Formula & Space group & System & Theory & Remark & Result \\
\hline
CsK6RbZn2Sb4 & P-1 & - & ML-r2SCAN & - & electronic permittivity 5.59 \\
C4H4CdN6S4 & C2/c & - & ML-r²SCAN+rVV10, quasi-harmonic to first order & - & mean linear thermal expansion at 300 K by r2SCAN 21.6 10⁻⁶/K \\
AuOF & R-3 & Se substituting for F & ML-r²SCAN with HSE06 band edges & further charges may be stable & transition level above valence band (0/-1) 2.84 eV \\
ZrMoTe2S2 & P-3m1 & - & ML-r2SCAN & - & resistivity at 300 K 116 μΩ cm \\
4H-SiC–a-Be0.9Hf0.1O1.1 interface & - & - & ML-r²SCAN with hybrid band edges & a learned potential made the glass; this method failed a lab check & electron barrier 1.82 eV \\
YRh27Sn26 & Pm-3m & - & ML-r2SCAN & - & predicted band gap 0.00 eV \\
Hf8Te7Se32S & C2/m & Hf-site vacancy, in the growth that favours it most & ML-r²SCAN+rVV10 with HSE06 band edges & further charges may be stable & formation energy with Fermi level in mid gap 1.31 eV \\
GaSi3 & P-4m2 & Si vacancy hopping, path: the easiest & ML-r²SCAN on a learned potential's paths & - & migration barrier 0.40 eV \\